Estimates for ideal, clean interfaces

| Crystal | Theory | Remark | Separation work [J/m^2] |
|---|---|---|---|
| MgCu2-type HfMo₂ (110)/orthorhombic Ti₉Se₂ (010) interface | surrogate r²SCAN+rVV10 | - | 3.4 |
| tetragonal Ti₂N (210)/C11b TaNi₂ (001) interface | surrogate r²SCAN+rVV10 | - | 4.1 |
| orthorhombic Ge₂ON₂ (110)/tetragonal ThOSe (001) interface | surrogate r²SCAN+rVV10 | - | 0.5 |
| cubic V₃Ge (100)/cubic Ba₃SnO (100) interface | surrogate r²SCAN+rVV10 | - | 1.8 |
| R-3m PtCoO2(0001) on P4132 Nb3Al2C(100) | surrogate r²SCAN+rVV10 | - | 6 |
| Cu3Au-type NbIr₃ (111)/cubic Fe (110) interface | surrogate r²SCAN+rVV10 | - | 5.3 |
| CsCl-type PrMg (110)/hexagonal Ti (101̄1) interface | surrogate r²SCAN+rVV10 | - | 2.5 |
| hexagonal Hf (0001)/rhombohedral In₆WO₁₂ (0001) interface | surrogate r²SCAN+rVV10 | this method failed a lab check: work of separation | 4.5 |